# ML estimates for possibly hypothetical materials (not calculations)

crystal	space group	case	theory	heat of solution from its element [eV]
P	P6₃/mmc	dilute O(P)	ML-r2SCAN+rVV10	0.65
face-centered cubic Ru	-	isolated In solute atom	ML-r2SCAN	0.81
La	Fd-3m	dilute Nb solute	ML-r2SCAN	1.31
Ga	Fm3̄m	isolated Al solute atom	ML-r2SCAN	0.20
bcc Al	-	isolated Ru solute atom	ML-r2SCAN	-1.94
body-centered cubic Ta	-	isolated P solute atom	ML-r2SCAN	-0.73
W	Im3̄m	isolated Y solute atom	ML-r2SCAN	2.49
Co	Fm-3m	dilute Al solute	ML-r2SCAN	-0.96
Hf	P6₃/mmc	isolated W solute atom	ML-r2SCAN	1.38
Sb	R-3m	dilute Si solute	ML-r2SCAN+rVV10	0.69
Ti	P6₃/mmc	isolated Co solute atom	ML-r2SCAN	0.61
In	I4/mmm	dilute Sn solute	ML-r2SCAN	0.41
Bi-II	-	isolated Cr solute atom	ML-r2SCAN+rVV10	1.31